Estimated by a model fitted to DFT

We ran surrogate HSE06 on P at a site normally held by N in the first coordination shell of a single Y atom replacing Al in wurtzite AlN (P63mc) and found that its binding energy associated with P_N(+1) + Y_Al(0) → P_N–Y_Al(+1) is 0.16 eV.